Surrogate-model predictions

| compound | theory | remark | result |
|---|---|---|---|
| P63/m Nb3S4(10-10) grown on P42/mnm SnO2(110) | ML-predicted r2SCAN+rVV10 | this method failed a lab check: work of separation | work of separation (WoS) 1.6 J m⁻² |
| I4/mmm WSi2(001) grown on Pnnm PtO2(010) | ML-predicted r2SCAN+rVV10 | this method failed a lab check: work of separation | work of separation (WoS) 3.8 J m⁻² |
| Ce(001) coating on Si-terminated W5Si3(110) | ML-predicted r2SCAN+rVV10 | this method has passed no lab check, and failed one on pairs that react | interfacial cleavage energy 2.9 J m⁻² |
| P-6m2 ZrTe(10-10) on Cmcm V2B3(111) | ML-predicted r2SCAN+rVV10 | - | work of separation (WoS) 1.1 J m⁻² |
| Pm-3m Sc3InN(110) grown on Fm-3m NaI(100) | ML-predicted r2SCAN+rVV10 | this method failed a lab check: work of separation | work of separation (WoS) 0.5 J m⁻² |
| R-3m MoB2(10-11) on Pnma PtSi(100) | ML-predicted r2SCAN+rVV10 | - | work of separation (WoS) 3.8 J m⁻² |
| P4/mmm FePt(001) on Pnma FeB(210) | ML-predicted r2SCAN+rVV10 | - | work of separation (WoS) 4.5 J m⁻² |
| Pmmn Cu3Sn(100) grown on Fd-3m YIr2(111) | ML-predicted r2SCAN+rVV10 | - | work of separation (WoS) 3.3 J m⁻² |
| Pm-3m YPt3(100) grown on P42/mnm RuO2(110) | ML-predicted r2SCAN+rVV10 | - | work of separation (WoS) 3 J m⁻² |
| Im-3m Na(110) grown on P4mm BaTiO3(210) | ML-predicted r2SCAN+rVV10 | this method failed a lab check: work of separation | work of separation (WoS) 1.2 J m⁻² |
| P-6m2 WC(10-10) grown on P6/mmm NbAu2(10-10) | ML-predicted r2SCAN+rVV10 | - | work of separation (WoS) 5.4 J m⁻² |
| Cr(110) coating on NaTaO3(120) | ML-predicted r2SCAN+rVV10 | this method failed a lab check: a work of adhesion's change between two substrates | interfacial cleavage energy 1.5 J m⁻² |